At room temperature, SiAg<sub>8</sub>Se<sub>6</sub> (Pna2<sub>1</sub>, orthorhombic) has an ML-estimated average atomic volume of 22 Å³ per atom.